This document contains no calculations or measurements, only machine-learned estimates of what each named method would give. Some random noise has been added.

In this work, the binding energy (neutral pair relative to its separate neutral parts, positive if bound) for the nearest-neighbour configuration of interstitial F and the Co_i defect in SiGe at the ML-estimated HSE06 level is about 0.97 eV.
Result for the vacancy-dopant cluster Be3GaV in silicon (remark: all defects neutral), ML-estimated HSE06 level, cumulative binding energy: 5.9 eV.
In the case of an extra Al atom between lattice sites and a single Li atom replacing Si side by side in SiGe (F-43m), the binding energy (energy released when two neutral defects form a neutral pair) from ML-estimated HSE06 is 3.1 eV.
Next is a complex of the F-on-Si substitution and substitutional Ni at nearest-neighbour separation in silicon, where ML-estimated HSE06 puts the binding energy (energy released when two neutral defects form a neutral pair) at about 1.97 eV.
For the trapping energy (energy released when the neutral cluster binds one more neutral interstitial) for Si containing the Nb interstitial attached to a complex of one vacancy and three S on adjoining lattice sites, the ML-estimated HSE06 value is 1.4 eV.
For reference, the ML-estimated HSE06 complex binding energy (sum of the two neutral formation energies minus that of the neutral pair) for the nearest-neighbour configuration of Hf occupying one Ge site and Ru occupying one Si site in SiGe, ordered as zinc blende (the real alloy is random) is about 1.5 eV.
Evaluating the binding energy (drop in energy from two distant neutral defects to one neutral pair) for a substitutional Bi atom paired with substitutional Hf on the Si site at nearest-neighbour distance in Si with ML-estimated HSE06 gives 1.3 eV.
